Surrogate-model predictions

With estimated HSE06, we obtain for Ti on the Mo sublattice next to Ta substituting for Mo in molybdenite (MoS2) (P63/mmc) (remark: shallow levels aren't counted) a (-2/-3) level measured from the valence band maximum of 1.14 eV. Calculations on carbon in place of one silicon atom paired with a gallium atom occupying a carbon site in 4H-SiC with ML-predicted HSE06 (remark: shallow levels aren't counted) yield a ε(+1/0) above the valence band maximum of 0.7 eV. Calculations on beryllium at a hafnium site next to scandium replacing a hafnium atom in monoclinic HfO2 with surrogate HSE06 (remark: shallow levels aren't counted) yield a location of ε(-1/-3) above the valence band edge of 1.81 eV. Calculations on the Sc_Al-Si_O complex in sapphire (Al2O3) with estimated HSE06 (remark: shallow levels aren't counted) yield a position of the +6/+4 level above the VBM of 1.48 eV. With ML-estimated HSE06, we obtain for the Sc_B-Zn_B complex in cubic BAs (F-43m) (remark: shallow levels aren't counted) a +1/-1 charge-state transition energy above the VBM of 0.25 eV. Calculations on W on In's site next to interstitial vanadium (V, which isn't a vacancy) in zinc-blende InP (F-43m) with ML-predicted HSE06 (remark: shallow levels aren't counted) yield a transition level above valence band (+1/0) of 1.03 eV. With ML-predicted HSE06, we obtain for the P_O-Si_Cu complex in cuprite (Cu2O) (remark: shallow levels aren't counted) a transition level above valence band (+1/0) of 0.33 eV. Calculations on a complex of one I atom in place of a host O atom and one O atom in an interstitial position at nearest-neighbour separation in InGaZnO4 (P2/m) (an ordered alloy) with ML-estimated HSE06 (remark: shallow levels aren't counted) yield a +3/+1 level, VBM-referenced of 0.45 eV. With ML-HSE06, we obtain for an extra Na atom between lattice sites immediately neighbouring a single N vacancy in wurtzite AlN (remark: shallow levels aren't counted) a transition level above valence band (+4/+2) of 0.32 eV. With ML-predicted HSE06, we obtain for one Ag atom in place of a host Zn atom directly beside a single As atom replacing Zn in wurtzite ZnO (remark: shallow levels aren't counted) a thermodynamic charge transition level (+2/+1) from the valence band of 1.66 eV. Calculations on In at a site normally held by Al next to the Cu interstitial in rhombohedral LaAlO3 with estimated HSE06 (remark: shallow levels aren't counted) yield a transition level above valence band (+1/-1) of 4.86 eV. With estimated HSE06, we obtain for Mg on Si's site next to interstitial Cu in α-quartz SiO2 (remark: shallow levels aren't counted) a E(+2/+1) − E_VBM of 0.37 eV. With estimated HSE06, we obtain for Nb on Al's site next to Te on As's site in zinc-blende AlAs (remark: shallow levels aren't counted) a transition level above valence band (+1/0) of 1.7 eV. Calculations on zinc substituting for silicon next to a chromium atom at an interstitial site in zinc-blende SiGe (an ordered alloy) with estimated HSE06 (remark: shallow levels aren't counted) yield a location of ε(0/-1) above the valence band edge of 0.78 eV. Calculations on the first-neighbour pair formed by Si on the Se sublattice and N at a site normally held by Se in zinc-blende ZnSe (F-43m) with estimated HSE06 (remark: shallow levels aren't counted) yield a transition level above valence band (-1/-2) of 1.66 eV. Calculations on the Ca_Zr-W_Zr pair in monoclinic ZrO2 (P21/c) with ML-HSE06 (remark: shallow levels aren't counted) yield a position of the +3/+2 level above the VBM of 0.21 eV. With ML-HSE06, we obtain for C on Si's site next to interstitial Si in silicon (remark: shallow levels aren't counted) a thermodynamic +2/0 level above the valence band of 0.34 eV. Calculations on substitutional silicon on the beryllium sublattice next to a missing beryllium atom in wurtzite BeO with ML-HSE06 (remark: shallow levels aren't counted) yield a ε(+1/0) referenced to the valence band edge of 1.27 eV. Calculations on the nearest-neighbour configuration of the V_O defect and Ta on the La sublattice in hexagonal La2O3 with ML-HSE06 (remark: shallow levels aren't counted) yield a transition level above valence band (-1/-2) of 4.81 eV. With ML-HSE06, we obtain for the Ga_As substitutional defect and Al occupying one Ga site side by side in zinc-blende GaAs (remark: shallow levels aren't counted) a E(0/-1) − E_VBM of 0.57 eV. With ML-estimated HSE06, we obtain for Sn on Ga's site next to interstitial Mn in wurtzite GaN (P63mc) (remark: shallow levels aren't counted) a thermodynamic +1/0 level above the valence band of 3.1 eV. Calculations on the B_Si-C_O pair in hafnon (HfSiO4) with ML-HSE06 (remark: shallow levels aren't counted) yield a location of ε(+3/+1) above the valence band edge of 3.21 eV. Calculations on Ti on the Si sublattice next to Sn on the Si sublattice in beta-Si3N4 with ML-estimated HSE06 (remark: shallow levels aren't counted) yield a ε(0/-1) above the valence band maximum of 3.57 eV. With ML-predicted HSE06, we obtain for substitutional Fe on the Ga site and Al at a site normally held by Ga on neighbouring sites in monoclinic Ga2O3 (remark: shallow levels aren't counted) a (+1/0) level measured from the valence band maximum of 0.67 eV. Calculations on a complex of Cu replacing a Ge atom and a vacant Ge site in germanium with surrogate HSE06 (remark: shallow levels aren't counted) yield a thermodynamic 0/-1 level above the valence band of 0.12 eV. With surrogate HSE06, we obtain for a nearest-neighbor pair of interstitial Cl and Hf replacing a Sc atom in cubic Sc2O3 (Ia-3) (remark: shallow levels aren't counted) a ε(+3/+2) referenced to the valence band edge of 0.1 eV. With estimated HSE06, we obtain for the Al_Sn-Ge_Sn pair in rutile SnO2 (remark: shallow levels aren't counted) a thermodynamic charge transition level (+1/0) from the valence band of 0.45 eV. With ML-HSE06, we obtain for Ta at a Ti site beside a Cu atom occupying a Ti site in anatase TiO2 (remark: shallow levels aren't counted) a transition level above valence band (0/-1) of 1.71 eV. Calculations on the P_O-Na_i pair in orthorhombic Si2N2O with surrogate HSE06 (remark: shallow levels aren't counted) yield a thermodynamic +2/+1 level above the valence band of 0.23 eV. With ML-predicted HSE06, we obtain for the Mg_Ti substitutional defect immediately neighbouring the Ge-on-Ti substitution in tetragonal SrTiO3 (remark: shallow levels aren't counted) a 0/-2 thermodynamic level (from VBM) of 0.79 eV. Calculations on a vacancy on the O sublattice adjacent to the P-on-Zr substitution in Hf0.5Zr0.5O2 in hafnia's polar orthorhombic form, with Hf and Zr in alternate (001) planes with estimated HSE06 (remark: shallow levels aren't counted) yield a E(+1/-1) − E_VBM of 4.27 eV.